Calculated results with some random noise added

crystal & space group & case & theory & remark & result \\
\hline
Sc$_2$O$_3$ & Ia-3, no. 206 & iron–vacancy pair moving on the scandium sublattice, bixbyite, -3 charge state, unpaired electrons: 5 & approximate r²SCAN & - & migration barrier (in all three dimensions) 2.57 eV \\
ordered Hf$_{0.5}$Zr$_{0.5}$O$_2$ & Pc, no. 7 & migration of the carbon interstitial, ordered ferroelectric, -2 charge state & approximate HSE06 & - & migration barrier (along [1 0 0]) 1.95 eV \\
C & Fd-3m & As migration by the interstitial mechanism, diamond-cubic, charge -1 & approximate HSE06 & The program warned of excitonic_instability at the lowest form or on the highest hop, so an electronic state may not be the lowest; At the highest saddle the closed shell isn't the lowest electronic state; If the spin changes on the way, to 2 unpaired electrons, the barrier in r2SCAN could be as low as 7.31 eV; If the spin changes on the way, to 2 unpaired electrons, the barrier in HSE06 could be as low as 7.57 eV & migration barrier (in all three dimensions) 8.27 eV \\
TiSi$_2$ & Fddd, no. 70 & migration of the hydrogen interstitial, C54 & approximate r²SCAN & - & migration barrier (along [1 1 0]) 0.25 eV \\
ZnTe & F-43m & Ti migration by the interstitial mechanism, zinc-blende, charge +1, unpaired electrons: 3 & approximate r²SCAN & - & migration barrier (in all three dimensions) 1.17 eV \\
GeO$_2$ & P3$_1$21, no. 152 & migration of the tin interstitial, α-quartz, +4 charge state & approximate r²SCAN & r2SCAN's barrier changed by -0.35 eV from the smaller supercell to the larger, so it may not be converged in the cell's size & migration barrier (along [0 0 1]) 1.17 eV \\
Si & Fd-3m, no. 227 & gallium–vacancy pair moving on the silicon sublattice, diamond-cubic, -1 charge state, unpaired electrons: 2 & approximate r²SCAN & - & migration barrier (in all three dimensions) 1.1 eV \\
BeO & P6$_3$mc, no. 186 & migration of the magnesium interstitial, wurtzite, +2 charge state & approximate r²SCAN & In r2SCAN a form with the displaced host atom further from the guest, or the host further rearranged, lies up to 0.2 eV below the lowest compact form & migration barrier (within the (0 0 1) plane) 0.71 eV \\
BAs & F-43m, no. 216 & migration of the aluminum interstitial, zinc-blende, +3 charge state & approximate HSE06 & - & migration barrier (in all three dimensions) 2.11 eV \\
Cu$_2$O & Pn-3m, no. 224 & migration of the sodium interstitial, cuprite, +1 charge state & approximate r²SCAN & - & migration barrier (in all three dimensions) 0.58 eV \\
Si$_3$N$_4$ & P6$_3$/m, no. 176 & migration of the aluminum interstitial, β-phase, +3 charge state & approximate r²SCAN & - & migration barrier (along [0 0 1]) 0.22 eV \\
AlN & P63mc & Mg migration by the vacancy mechanism, wurtzite, on Al's site, paired with a vacancy of Al, charge -4 & approximate r²SCAN & The guest and the vacancy have formal charges of one sign, so they may repel, and be kept together only by the definition & migration barrier (within the (0 0 1) plane) 2.01 eV \\